{"compound": "iridium (111) contact to 1L zirconium trisulfide", "method": "ML-r2SCAN+rVV10", "unrelaxed work of separation [J/m²]": 2.01}
{"compound": "B20-type MnGe", "method": "ML-r2SCAN meta-GGA", "shear modulus [GPa]": 54}
{"compound": "ZnSiN2", "space_group": "R32", "system": "(01-12) surface", "method": "ML-r2SCAN meta-GGA", "surface energy [J/m²]": 1.67}
{"compound": "Ru3Al6Sr7O12F20", "space_group": "P2", "system": "temperature: 300 K", "method": "ML-r2SCAN meta-GGA", "isotopically pure lattice thermal conductivity [W/(m K)]": 1.62}
{"compound": "largely disordered lanthanum gate on a-ZrO2", "method": "ML-r2SCAN meta-GGA", "remark": "a learned potential made the glass", "unrelaxed work of separation [J/m²]": 4.24}
{"compound": "amorphous SiO2/HfO2 with an oxide layer of 50% Tb and 50% Li", "method": "ML-r2SCAN meta-GGA", "remark": "a learned potential made the glass; this method failed a lab check; the HfO2 is largely crystalline", "threshold shift [V]": -0.687}
{"compound": "C5H12CuClN2S", "space_group": "P-1", "method": "ML-r2SCAN+rVV10", "electron effective mass [electron masses]": 3.2}
{"compound": "B2Zn2O2IrSe", "space_group": "P4mm", "method": "ML-r2SCAN meta-GGA", "shear modulus [GPa]": 42.7}
{"compound": "TaSnBiO6", "space_group": "P-31c", "system": "(10-10) surface, from the bulk band edges", "method": "ML-HSE06 hybrid DFT", "ionization energy [eV]": 6.23}
{"compound": "YN", "space_group": "Fm-3m", "system": "(110) surface", "method": "ML-r2SCAN meta-GGA", "surface energy [J/m²]": 1.89}
{"compound": "InxAl1−xAs (x = 0.5)/InxAl1−xP (x = 0.6875) heterojunction, strained to InP (001)", "method": "ML-HSE06+SOC", "remark": "this method failed a lab check", "electron barrier from the first layer into the second [eV]": 0.19}
{"compound": "silicon/ZnxMg1−xS (x = 0.5625) heterojunction, strained to Al0.125Ga0.875As (110)", "method": "ML-HSE06+SOC", "remark": "this method failed a lab check", "electron barrier from the first layer into the second [eV]": 0.32}
{"compound": "Al3RhNi2", "space_group": "P4/mmm", "system": "(102) surface", "method": "ML-r2SCAN meta-GGA", "surface energy [J/m²]": 2.03}
{"compound": "InxAl1−xAs (x = 0.1875)/In0.625Al0.25Ga0.125As0.5625Sb0.4375 heterojunction, strained to InP (110)", "method": "ML-HSE06+SOC", "remark": "this method failed a lab check", "electron barrier from the first layer into the second [eV]": -0.30}
{"compound": "palladium (111) contact to 1L platinum diselenide", "method": "ML-r2SCAN+rVV10", "unrelaxed work of separation [J/m²]": 1.69}
{"compound": "Mg2PdY", "space_group": "Pmmn", "method": "ML-r2SCAN meta-GGA", "formation energy [eV per atom]": -0.52}